{"formula": "amorphous Si-Sr-Sc-O (cation ratio Si:Sr:Sc = 51:41:8)", "xc": "ML-DFT-r2SCAN", "remark": "a learned potential made the glass", "predicted E_g including tail states [eV]": 4.4}